Approximate values from a learned model for known or invented materials (not first-principles results)

crystal  symmetry  functional  low-frequency dielectric constant
K₅AuO₂Br₂  Pbam, orthorhombic  ML-r²SCAN0  6.3
LuMg₂SbO₆  R3, rhombohedral  ML-r²SCAN and HSE06  11
Ba2MgFe2B2P4O18  P-1  ML-r²SCAN+U and HSE06  9
HfZrTi₆O₁₆  C2/c, monoclinic  ML-r2SCAN meta-GGA  62
ZrTi₃O₈  C2/c, monoclinic  ML-r2SCAN meta-GGA  51
C₁₅H₁₂S₄  P2₁2₁2, orthorhombic  ML-r²SCAN+D4  4.0
CuMgV₂O₆  I4₁/a, tetragonal  ML-r²SCAN+U and HSE06  23
Ca₃MgSnTe₅  R3m, rhombohedral  ML-r²SCAN and HSE06  28
La2Ga3P15N28  P-1  ML-r2SCAN meta-GGA  12
ikaite (CaCO₃·6H₂O)  -  ML-r²SCAN and r²SCAN+rVV10  5.5
K₂₁Sm₅Th₃Sb₁₆  R3, rhombohedral  ML-HSEsol  12
Na₃LaSe₂N₂O  P3, trigonal  ML-r2SCAN meta-GGA  10